As discussed, the ML-estimated refraction index of Ru0.4Tm0.6I3 is 2.4.
As discussed, the ML-estimated bulk modulus of the Ti-Ni-In compound TiNiIn is 126 gigapascals.
As discussed, the ML-estimated bulk modulus of V2AuS is 226 gigapascals.
As discussed, the ML-estimated Poisson's ratio of Ga<sub>2</sub>HgO<sub>4</sub> (gallium mercury oxide) is 0.36.
As discussed, the ML-estimated total thermal conductivity of Ca<sub>4</sub>As<sub>2</sub>S is 4.02 W/(m K).
As discussed, the ML-estimated Debye temperature θ_D of Li0.9Ni0.1 is 277 K.
As discussed, the ML-estimated formation enthalpy of CClF3 is -1.2 eV/atom.
As discussed, the ML-estimated lattice constant a of R-3m Bi<sub>1.6</sub>P<sub>0.4</sub>S<sub>3</sub> is 6.77 ångströms.
As discussed, the ML-estimated melting point of NaSi<sub>3</sub> (sodium silicide) is 920 K.
As discussed, the ML-estimated formation enthalpy of MoP<sub>2</sub>H<sub>7</sub>O<sub>9</sub> is -1.4 eV/atom.
As discussed, the ML-estimated energy gap of Er<sub>3</sub>SnBr<sub>3</sub>O<sub>5</sub> is 3.4 eV.
As discussed, the ML-estimated energy gap of Sm<sub>3</sub>GaNiTe<sub>7</sub> (samarium gallium nickel telluride) is 0.46 eV.
As discussed, the ML-estimated melting point of K<sub>2</sub>SI<sub>6</sub> is 620 K.
As discussed, the ML-estimated Hill shear modulus of BeGeAs<sub>2</sub> is 56 gigapascals.
As discussed, the ML-estimated Debye temperature θ_D of Cu<sub>8</sub>GeTe<sub>6</sub> is 189 K.
As discussed, the ML-estimated energy gap of KAg2TeS6 is 2.1 eV.